Estimated by a model fitted to DFT

rutile TiO2, nearest-neighbor pair of a H interstitial and C substituting for O / ML-predicted HSE06 (remark: shallow levels aren't counted) / +7/+5 level relative to the VBM: 1.98 eV
bulk 2H-WS2, nearest-neighbor pair of Nb in place of one W atom and Ba in place of one W atom / surrogate HSE06 (remark: shallow levels aren't counted) / transition level above valence band (0/-1): 0.26 eV
zinc-blende ZnS (F-43m), complex of the Cl_S substitutional defect and a single C atom replacing Zn at nearest-neighbour separation / ML-estimated HSE06 (remark: shallow levels aren't counted) / (+3/+1) level measured from the valence band maximum: 0.88 eV
α-quartz SiO2, Be_Si-Zr_Si complex / ML-HSE06 (remark: shallow levels aren't counted) / -1/-2 charge-state transition energy above the VBM: 3.33 eV
diamond (C), nearest-neighbor pair of substitutional beryllium on the carbon sublattice and beryllium on the carbon site / estimated HSE06 (remark: shallow levels aren't counted) / E(+1/0) − E_VBM: 0.2 eV
wurtzite AlN (P63mc), complex of substitutional La on the Al sublattice and Zn in place of one Al atom / ML-estimated HSE06 (remark: shallow levels aren't counted) / position of the 0/-1 level above the VBM: 1.31 eV
monoclinic HfO2, nearest-neighbor pair of a N atom at an interstitial site and In at a Hf site / estimated HSE06 (remark: shallow levels aren't counted) / thermodynamic charge transition level (0/-2) from the valence band: 2.89 eV
α-Al2O3 (R-3c), Li on Al's site next to Ti on Al's site / estimated HSE06 (remark: shallow levels aren't counted) / transition level above valence band (0/-1): 1.02 eV
beta-Si3N4, P_Si-Mn_i complex / ML-predicted HSE06 (remark: shallow levels aren't counted) / 0/-1 thermodynamic level (from VBM): 3.64 eV
silicon, Pd substituting for Si next to an O interstitial / surrogate HSE06 (remark: shallow levels aren't counted) / position of the 0/-1 level above the VBM: 0.94 eV
alpha-quartz GeO2 (P3121), P-on-Ge substitution immediately neighbouring Nb at a site normally held by Ge / surrogate HSE06 (remark: shallow levels aren't counted) / energy of the 0/-1 transition above the valence band top: 5.45 eV
ceria (CeO2) (Fm-3m), As on Ce's site next to N on O's site / estimated HSE06 (remark: shallow levels aren't counted) / thermodynamic +4/0 level above the valence band: 1.69 eV